Formula; Space group; Case; Theory; Surface formation energy [J/m^2]
orthorhombic HfTaGa; Ima2; (141) facet; ML-r²SCAN; 2.40